compound	theory	remark	Schottky barrier Φn [eV]
monolayer titanium trisulfide supported on gold(100)	ML-r2SCAN+rVV10 with HSE06 band edges	this method failed a lab check	0.25
monolayer platinum disulfide supported on osmium(10-10)	ML-r2SCAN+rVV10 with HSE06 band edges	this method failed a lab check	1.52
monolayer zirconium nitride chloride supported on gallium(010)	ML-r2SCAN+rVV10 with HSE06 band edges	this method failed a lab check	0.23
monolayer WSSe (S side down) on TaC(100)	ML-r2SCAN+rVV10 with HSE06 band edges	this method failed a lab check	0.19
monolayer BiOBr on NiSi2(111)	ML-r2SCAN+rVV10 with HSE06 band edges	this method failed a lab check	-0.22
monolayer hafnium diselenide supported on rhodium ditelluride	ML-r2SCAN+rVV10 with HSE06 band edges	this method failed a lab check	0.33
monolayer WSSe (Se side down) supported on tantalum nitride (110)	ML-r2SCAN+rVV10 with HSE06 band edges	this method failed a lab check	0.63
monolayer molybdenum disulfide supported on platinum(110)	ML-r2SCAN+rVV10 with HSE06 band edges	this method failed a lab check	0.89
monolayer tin selenide supported on cobalt disilicide (111)	ML-r2SCAN+rVV10 with HSE06 band edges	this method failed a lab check	1.02
monolayer platinum disulfide supported on ruthenium(11-20)	ML-r2SCAN+rVV10 with HSE06 band edges	this method failed a lab check	1.82
monolayer arsenene on Td-WTe2	ML-r2SCAN+rVV10 with HSE06 band edges	this method failed a lab check	1.18
monolayer zirconium nitride chloride supported on palladium(100)	ML-r2SCAN+rVV10 with HSE06 band edges	this method failed a lab check	0.20